Surrogate-model predictions

At the ML-r2SCAN+rVV10 level, P4/nmm BaHfN2(001) on Fm-3m NaBr(100) shows a work of separation of 0.65 J/m².